Estimates from a network trained on simulations (not first-principles results):

ML-DFT (r2SCAN) gives Sr₂Ag₄Pd₃Ga [#115] an elastic constant (C44) of 19 GPa.
ML-DFT (r2SCAN) gives MnFeRh2 [Fm-3m] an elastic constant (C44) of 117 GPa.
ML-DFT (r2SCAN) gives AgInSeS [I212121] an elastic constant (C44) of 17 GPa.
ML-DFT (r2SCAN) predicts that Y4CuZn3 [Pmm2] has an elastic constant (C44) of 32 GPa.
ML-DFT (r2SCAN) predicts that Ca₃Y₃Zn₆Co₅Si₆Ge₃ [#164] has an elastic constant (C44) of 49 GPa.
ML-r2SCAN+rVV10 gives Y₄SnSb₃As₂P [#10] an elastic constant (C44) of 47 GPa.
ML-DFT (r2SCAN) gives TaNiAl [#189] an elastic constant (C44) of 126 GPa.
ML-DFT (r2SCAN) gives Dy₅Ga [#65] an elastic constant (C44) of 32 GPa.
ML-DFT (r2SCAN) predicts that Sr3Mg15V4Zn2 [P4/nmm] has an elastic constant (C44) of 35 GPa.
ML-r2SCAN+rVV10 predicts that Hf2TlCdSe4 [P21/m] has an elastic constant (C44) of 20 GPa.
ML-DFT (r2SCAN) gives Ca₂Au₄GaGe₃ [#115] an elastic constant (C44) of 23 GPa.
ML-DFT (r2SCAN) gives Al2AgZn9 [Pmmn] an elastic constant (C44) of 32 GPa.
ML-DFT (r2SCAN) gives ReRh₄Cu₄ [#139] an elastic constant (C44) of 125 GPa.
ML-DFT (r2SCAN) gives ZrSc3 [Pmmn] an elastic constant (C44) of 37 GPa.
ML-r2SCAN+U+rVV10 predicts that RhInBr₃ [#62] has an elastic constant (C44) of 13 GPa.
ML-DFT (r2SCAN) predicts that CaPt3B [P4mm] has an elastic constant (C44) of 34 GPa.
ML-DFT (r2SCAN) predicts that lithium orthoarsenate (Li₃AsO₄) [#161] has an elastic constant (C44) of 37 GPa.
ML-DFT (r2SCAN) predicts that Mn₁₄CoSi [#65] has an elastic constant (C44) of 85 GPa.
ML-DFT (r2SCAN) gives Mn3Nb7Al7Zn7Ga11 [I-4m2] an elastic constant (C44) of 82 GPa.
ML-DFT (r2SCAN) predicts that K3BeH5 [I4/mcm] has an elastic constant (C44) of 12 GPa.
ML-DFT (r2SCAN) predicts that Ti4NbIn5 [P21/m] has an elastic constant (C44) of 76 GPa.
ML-r2SCAN+rVV10 gives Pu₄Si₃ [#166] an elastic constant (C44) of 40 GPa.
ML-DFT (r2SCAN) predicts that Mg₃Al₁₁ [#71] has an elastic constant (C44) of 25 GPa.
ML-DFT (r2SCAN) gives Sr₂Rh₃Sb₂ [#12] an elastic constant (C44) of 44 GPa.